compound  method  remark  result
Fm$\bar{3}$m ZrO$_{2}$(111) with a Pnma LaRhO$_{3}$(100) overlayer  ML-r²SCAN+rVV10 with HSE06 band edges  -  ΔE$_{v}$ (LaRhO$_{3}$ relative to ZrO$_{2}$) 1.3 eV
P212121 BaSiO3(001) on Fd-3m Si(110), fit 3  ML-r²SCAN+rVV10 with HSE06 band edges  -  ΔE$_{v}$ (BaSiO$_{3}$ relative to Si) -4.0 eV
P3$_{1}$21 GeO$_{2}$(10$\bar{1}$0) with a R$\bar{3}$ Zn$_{2}$SiO$_{4}$(11$\bar{2}$0) overlayer  ML-r²SCAN+rVV10 with HSE06 band edges  -  ΔE$_{v}$ (Zn$_{2}$SiO$_{4}$ relative to GeO$_{2}$) 1.1 eV
I$\bar{4}$2d ZnCN$_{2}$(100) with an I4/mmm Ca$_{4}$Sb$_{2}$O(001) overlayer  ML-r²SCAN+rVV10 with HSE06 band edges  -  ΔE$_{v}$ (Ca$_{4}$Sb$_{2}$O relative to ZnCN$_{2}$) 2.9 eV
P63mc AlN(0001)A on F-43m CdTe(111)A, fit 2  ML-r²SCAN+rVV10 with HSE06 band edges  -  ΔE$_{v}$ (AlN relative to CdTe) -1.9 eV
P3121 GeO2(10-10) on Fm-3m Ar(100)  ML-r²SCAN+rVV10 with HSE06 band edges  -  ΔE$_{v}$ (GeO$_{2}$ relative to Ar) 1.1 eV
Pa$\bar{3}$ RuSe$_{2}$(100) with a F$\bar{4}$3m HoNiSb(110) overlayer  ML-r²SCAN+rVV10 with HSE06 band edges  4f levels left out  ΔE$_{v}$ (HoNiSb relative to RuSe$_{2}$) 1.2 eV
Fm$\bar{3}$m PbS(100) with a Pna2$_{1}$ MgSiN$_{2}$(100) overlayer  ML-r²SCAN+rVV10 with HSE06 band edges  -  ΔE$_{v}$ (MgSiN$_{2}$ relative to PbS) -1.7 eV
R-3m SnSb2Te4(0001) on I-43m Ca4Al6O13(100)  ML-r²SCAN+rVV10 with HSE06 band edges  -  ΔE$_{v}$ (SnSb$_{2}$Te$_{4}$ relative to Ca$_{4}$Al$_{6}$O$_{13}$) 2.0 eV
R$\bar{3}$m LiRhO$_{2}$(10$\bar{1}$4) with a F$\bar{4}$3m BP(110) overlayer, fit 2  ML-r²SCAN+rVV10 with HSE06 band edges  -  ΔE$_{v}$ (BP relative to LiRhO$_{2}$) 0.7 eV
F$\bar{4}$3m BAs(100) with a P2/c GdTaO$_{4}$(11$\bar{1}$) overlayer  ML-r²SCAN+rVV10 with HSE06 band edges  4f levels left out  ΔE$_{v}$ (GdTaO$_{4}$ relative to BAs) -4.4 eV
P3121 AlAsO4(01-12) on I4/mmm Ba4Sb2O(001)  ML-r²SCAN+rVV10 with HSE06 band edges  -  ΔE$_{v}$ (AlAsO$_{4}$ relative to Ba$_{4}$Sb$_{2}$O) -4.9 eV
P-3m1 MgCl2(0001) on Pm-3m SrIrO3(100)  ML-r²SCAN+rVV10 with HSE06 band edges  -  ΔE$_{v}$ (MgCl$_{2}$ relative to SrIrO$_{3}$) -4.4 eV
Pca2$_{1}$ ZrO$_{2}$(110) with a Pnma GeSe(001) overlayer  ML-r²SCAN+rVV10 with HSE06 band edges  -  ΔE$_{v}$ (GeSe relative to ZrO$_{2}$) 3.1 eV
P6$_{3}$/mmc InGaO$_{3}$(0001) with a R$\bar{3}$m RbErS$_{2}$(10$\bar{1}$1) overlayer  ML-r²SCAN+rVV10 with HSE06 band edges  4f levels left out  ΔE$_{v}$ (RbErS$_{2}$ relative to InGaO$_{3}$) 2.0 eV
R$\bar{3}$c Ga$_{2}$O$_{3}$(10$\bar{1}$1) with a Fm$\bar{3}$m NaCl(100) overlayer  ML-r²SCAN+rVV10 with HSE06 band edges  -  ΔE$_{v}$ (NaCl relative to Ga$_{2}$O$_{3}$) 0.4 eV
C2/m As$_{2}$Te$_{3}$(201) with an I4/mmm Rb$_{2}$HgO$_{2}$(001) overlayer  ML-r²SCAN+rVV10 with HSE06 band edges  -  ΔE$_{v}$ (Rb$_{2}$HgO$_{2}$ relative to As$_{2}$Te$_{3}$) 0.0 eV
P4/nmm LaSF(001) with a F$\bar{4}$3m BAs(100) overlayer  ML-r²SCAN+rVV10 with HSE06 band edges  -  ΔE$_{v}$ (BAs relative to LaSF) 2.5 eV
Pm$\bar{3}$m BaSnO$_{3}$(110) with a Fd$\bar{3}$m La$_{2}$Zr$_{2}$O$_{7}$(110) overlayer  ML-r²SCAN+rVV10 with HSE06 band edges  -  ΔE$_{v}$ (La$_{2}$Zr$_{2}$O$_{7}$ relative to BaSnO$_{3}$) 0.6 eV
Cmme Pb$_{2}$OClF(010) with a Cmc2$_{1}$ Bi$_{2}$SiO$_{5}$(100) overlayer  ML-r²SCAN+rVV10 with HSE06 band edges  -  ΔE$_{v}$ (Bi$_{2}$SiO$_{5}$ relative to Pb$_{2}$OClF) -1.0 eV
P-4m2 InGaAs2(100) [zincblende (110)] on P21/m TiS3(001)  ML-r²SCAN+rVV10 with HSE06 band edges  -  ΔE$_{v}$ (InGaAs$_{2}$ relative to TiS$_{3}$) 0.7 eV
C2/m AlNbO4(001) on Fm-3m NaCl(110), fit 2  ML-r²SCAN+rVV10 with HSE06 band edges  -  ΔE$_{v}$ (AlNbO$_{4}$ relative to NaCl) -0.4 eV
F$\bar{4}$3m GaP(110) with a F$\bar{4}$3m NdPdBi(110) overlayer  ML-r²SCAN+rVV10 with HSE06 band edges  4f levels left out  ΔE$_{v}$ (NdPdBi relative to GaP) 1.1 eV
Fm$\bar{3}$m TbN(100) with a Pm$\bar{3}$m KMgF$_{3}$(100) overlayer  ML-r²SCAN+rVV10 with HSE06 band edges  4f levels left out  ΔE$_{v}$ (KMgF$_{3}$ relative to TbN) -5.7 eV
Fd$\bar{3}$m Ge(100) with a P4/nmm BaZrN$_{2}$(001) overlayer, fit 3  ML-r²SCAN+rVV10 with HSE06 band edges  -  ΔE$_{v}$ (BaZrN$_{2}$ relative to Ge) -1.4 eV
F$\bar{4}$3m CuCl(110) with a Fm$\bar{3}$m BaTe(100) overlayer  ML-r²SCAN+rVV10 with HSE06 band edges  -  ΔE$_{v}$ (BaTe relative to CuCl) 0.3 eV
P$\bar{3}$m1 CaMg$_{2}$As$_{2}$(10$\bar{1}$1) with an I$\bar{4}$2d AgInTe$_{2}$(110) overlayer  ML-r²SCAN+rVV10 with HSE06 band edges  -  ΔE$_{v}$ (AgInTe$_{2}$ relative to CaMg$_{2}$As$_{2}$) -0.1 eV
Fm-3m NaCl(100) on P21/c Bi2O3(010)  ML-r²SCAN+rVV10 with HSE06 band edges  -  ΔE$_{v}$ (NaCl relative to Bi$_{2}$O$_{3}$) -1.5 eV
Pnma SrCaGe(001) with a R$\bar{3}$m NaYS$_{2}$(10$\bar{1}$4) overlayer  ML-r²SCAN+rVV10 with HSE06 band edges  -  ΔE$_{v}$ (NaYS$_{2}$ relative to SrCaGe) -2.8 eV
F$\bar{4}$3m InSb(100) with a P4$_{2}$/nmc Zn$_{3}$P$_{2}$(101) overlayer  ML-r²SCAN+rVV10 with HSE06 band edges  -  ΔE$_{v}$ (Zn$_{3}$P$_{2}$ relative to InSb) -0.3 eV
I4/mcm CsN3(100) on P63/mmc MoSe2(0001)  ML-r²SCAN+rVV10 with HSE06 band edges  -  ΔE$_{v}$ (CsN$_{3}$ relative to MoSe$_{2}$) -0.7 eV
Pnnm InS(101) with a Fm$\bar{3}$m HfO$_{2}$(111) overlayer  ML-r²SCAN+rVV10 with HSE06 band edges  -  ΔE$_{v}$ (HfO$_{2}$ relative to InS) -2.4 eV